Approximate values from a learned model for materials that may not exist (not simulated directly).

When Y2BiO2(101) on NaCl(100) is calculated with ML-r²SCAN+rVV10 (remark: this method failed a lab check), the ideal work of separation is 0.50 J/m2.
When a-Ca0.6Ba0.26Al0.14O0.46N0.41 is calculated with ML-r²SCAN+rVV10 (remark: a learned potential made the glass), the formation energy is -1.92 eV/atom.
When ZnPd3O7(1 1 0) surface [#2] is calculated with ML-DFT-r2SCAN, the surface energy per unit area is 1.15 J/m2.
When amorphous Ti63W24Pb13 oxide is calculated with ML-r²SCAN with HSE06's shift (remark: a learned potential made the glass; this method failed a lab check), the predicted optical gap E_opt from Tauc extrapolation is 3.86 eV.
When the Al(Sn) defect in stannite Cu2HgSnS4 (in the growth regime where the defect forms most readily) is calculated with ML-r²SCAN with HSE06 band edges (remark: further charges may be stable), the ΔHf (EF = E_VBM + Eg/2) is 0.53 eV.
When a film of RhSb on α-Ga2O3(11-20) is calculated with ML-r²SCAN with HSE06 band edges (remark: this method failed a lab check), the Schottky barrier height for electrons is 1.19 eV.
We ran ML-DFT-HSE06 on amorphous As13Si20Sb39Se28 (remark: a learned potential made the glass) and found that its predicted bandgap energy with band tails omitted is 1.54 eV.
We ran ML-r²SCAN with HSE06 band edges on the Va(Tc) defect in Ti2TcO6 [#44] (remark: further charges may be stable) and found that its ε(+1/0) − Ev is 0.70 eV.